Rough figures, taken from calculations and perturbed at random

1. monoclinic HfO2, C on O's site next to Ti on Hf's site: approximate HSE06 depth of the +4/+2 level below the CBM 3.9 eV